Machine-learning estimates for possibly hypothetical materials (not first-principles results)

amorphous AlGeSe (atomic ratio Al:Ge:Se = 16:16:68)
functional: an ML model of a learned potential
specific mass: 3.88 g/cc

MoSi₁₆V₃Zr₄(1 0 2) slab [#16]
functional: ML-RPBE
RPBE ΔE_ads(*S): -1.69 eV

CoHfNaS₃ [#11]
functional: ML-r²SCAN
electron effective mass m*: 0.81 m₀

a-Ge₀.₇Ta₀.₃O₂.₁₅ on a GaAs substrate
functional: ML-r²SCAN with hybrid band edges
remark: a learned potential made the glass; this method failed a lab check
conduction band offset (CBO, Ge₀.₇Ta₀.₃O₂.₁₅ relative to GaAs): 1.27 eV